Neural-network predictions (not simulated directly).

When Sr12Te9SeS2 (Cmmm) is calculated with ML-HSE, the electronic permittivity is 5.08.